CuGa3As2Se2 (P-4m2), at 300 K by ML-r²SCAN+rVV10 → lattice contribution to thermal conductivity in the isotopically pure limit 11.1 W m⁻¹ K⁻¹
W₂SeS₃ (P3m1) by ML-r²SCAN+rVV10 → κL (avg., isotopically pure, 300 K, r2SCAN-BTE) 103 W m⁻¹ K⁻¹
GaMgAgTe₃ (Cm) by ML-r²SCAN+rVV10 → κL (avg., isotopically pure, 300 K, r2SCAN-BTE) 2.11 W m⁻¹ K⁻¹
Sn₃S₂I₂ (C2/m), at 300 K by ML-r²SCAN+rVV10 → lattice contribution to thermal conductivity in the isotopically pure limit 0.88 W m⁻¹ K⁻¹
SbN (F-43m), temperature: 300 by ML-r²SCAN → κL (avg., isotopically pure, 300 K, r2SCAN-BTE) 20.2 W m⁻¹ K⁻¹
ZnRb₂O₂ (Ibam) by ML-r²SCAN → κL (avg., isotopically pure, 300 K, r2SCAN-BTE) 1.61 W m⁻¹ K⁻¹
Zn₄MgCs₂F₁₂ (P2₁/c), at 300 K by ML-r²SCAN+U → lattice contribution to thermal conductivity in the isotopically pure limit 1.44 W m⁻¹ K⁻¹
Li2LaCeO2Se2 (P4mm), at 300 K by ML-r²SCAN → lattice contribution to thermal conductivity in the isotopically pure limit 4.3 W m⁻¹ K⁻¹
GaCd₄Al₇Se₁₆ (P4/mmm), at 300 K by ML-r²SCAN+rVV10 → lattice contribution to thermal conductivity in the isotopically pure limit 2.37 W m⁻¹ K⁻¹
Ti₃CaLa₂Sr₂O₁₂ (P3m1) by ML-r²SCAN → κL (avg., isotopically pure, 300 K, r2SCAN-BTE) 2.01 W m⁻¹ K⁻¹
Pd₄Ag₃YS₃O₁₀ (P2₁/c), at 300 K by ML-r²SCAN → lattice contribution to thermal conductivity in the isotopically pure limit 1.11 W m⁻¹ K⁻¹
Cu3AuF8 (P-1), at 300 K by ML-r²SCAN → lattice contribution to thermal conductivity in the isotopically pure limit 1.54 W m⁻¹ K⁻¹
SNAS (NbAl₃Sr₃Si₂O₁₄), at 300 K by ML-r²SCAN → lattice contribution to thermal conductivity in the isotopically pure limit 2.75 W m⁻¹ K⁻¹
AgTlTe2 (I-42d) by ML-r²SCAN → κL (avg., isotopically pure, 300 K, r2SCAN-BTE) 1.28 W m⁻¹ K⁻¹
Hf7TiO16 (P-1), at 300 K by ML-r²SCAN → lattice contribution to thermal conductivity in the isotopically pure limit 5.6 W m⁻¹ K⁻¹
Mg₃Cs₄Cl₁₀ (I4/mmm), at 300 K by ML-r²SCAN+U+rVV10 → lattice contribution to thermal conductivity in the isotopically pure limit 1.14 W m⁻¹ K⁻¹
Mo₃W₈Ga₆Te₅Se₆S₁₇ (P3), temperature: 300 by ML-r²SCAN+rVV10 → κL (avg., isotopically pure, 300 K, r2SCAN-BTE) 37 W m⁻¹ K⁻¹
PdMgF₆ (P3̄1c), at 300 K by ML-r²SCAN → lattice contribution to thermal conductivity in the isotopically pure limit 8.4 W m⁻¹ K⁻¹
CsHoSnS3 (Cmmm) by ML-r²SCAN+rVV10 → κL (avg., isotopically pure, 300 K, r2SCAN-BTE) 1.70 W m⁻¹ K⁻¹
Sc₅NaTe₈ (F4̄3m), at 300 K by ML-r²SCAN+rVV10 → lattice contribution to thermal conductivity in the isotopically pure limit 1.61 W m⁻¹ K⁻¹
Ac₃SbO₃ (Cc), at 300 K by ML-r²SCAN → lattice contribution to thermal conductivity in the isotopically pure limit 2.22 W m⁻¹ K⁻¹
Tl₃AgP₂Te₂ (P4̄m2), at 300 K by ML-r²SCAN+rVV10 → lattice contribution to thermal conductivity in the isotopically pure limit 1.09 W m⁻¹ K⁻¹
LaNaPo₂ (R3̄m), temperature: 300 by ML-r²SCAN → κL (avg., isotopically pure, 300 K, r2SCAN-BTE) 1.62 W m⁻¹ K⁻¹
AlScCe₂O₆ (P2₁/c), temperature: 300 by ML-r²SCAN → κL (avg., isotopically pure, 300 K, r2SCAN-BTE) 5.3 W m⁻¹ K⁻¹
Bi₂Ca₅Te₂S₆ (P3̄m1) by ML-r²SCAN+rVV10 → κL (avg., isotopically pure, 300 K, r2SCAN-BTE) 3.16 W m⁻¹ K⁻¹
MgLu₂Te₄ (C2/m), at 300 K by ML-r²SCAN+rVV10 → lattice contribution to thermal conductivity in the isotopically pure limit 2.30 W m⁻¹ K⁻¹
SrPdSe₂O₆ (C2/c), at 300 K by ML-r²SCAN → lattice contribution to thermal conductivity in the isotopically pure limit 2.37 W m⁻¹ K⁻¹
La2GeP2O2 (P21/c), at 300 K by ML-r²SCAN → lattice contribution to thermal conductivity in the isotopically pure limit 4.8 W m⁻¹ K⁻¹
RhMgF₅ (P1̄), at 300 K by ML-r²SCAN → lattice contribution to thermal conductivity in the isotopically pure limit 6.5 W m⁻¹ K⁻¹
CoDyO₃ (Pnma), at 300 K by ML-r²SCAN+U → lattice contribution to thermal conductivity in the isotopically pure limit 10.7 W m⁻¹ K⁻¹
Sc₂Mg₂Te₅ (P6₃/mmc), at 300 K by ML-r²SCAN → lattice contribution to thermal conductivity in the isotopically pure limit 2.30 W m⁻¹ K⁻¹
Re₂TaLa₂SbO₁₂ (P1̄), at 300 K by ML-r²SCAN+U → lattice contribution to thermal conductivity in the isotopically pure limit 3.10 W m⁻¹ K⁻¹